{"compound": "W alloyed with S (T = 400 K)", "method": "ML-r²SCAN", "free energy of solute segregation to grain boundaries [eV]": -2.93}